# Properties predicted by machine learning for possibly hypothetical materials (not calculations)

- Sc2RhPdC [P4/mmm]: ML-r²SCAN ρλ 11 ×10⁻¹⁶ Ω m²
- Sr2Li2In2GeF16 [C2/c]: ML-r²SCAN electronic polarizability αe 19 Å³ per formula unit
- nickel chlorate [Pmn2_1]: ML-r2SCAN+U largest magnetic moment from the spin density integrated over an atomic sphere 1.7 μ_B
- Gd9In9Ni6Pd2 [C2/m]: ML-r²SCAN g(EF) 0.56 per eV per atom
- SrS [P63mc], O on S's site, in the growth that favours it most: ML-r2SCAN with HSE06 band edges (remark: further charges may be stable) defect formation energy at the valence band maximum (q = -1) 4.9 eV
- SrCa2P2 [P1], (10-4) facet: ML-r2SCAN+rVV10 filled surface-state position with respect to the VB maximum 0.20 eV
- CrRh3 [P-6m2]: ML-r²SCAN resistivity scaling figure of merit ρλ for the best axis 6.1 ×10⁻¹⁶ Ω m²
- Cs2LiGaP2 [Cmce]: ML-r2SCAN + spin-orbit coupling linear-in-k valence-band spin-splitting parameter 0.000 eV Å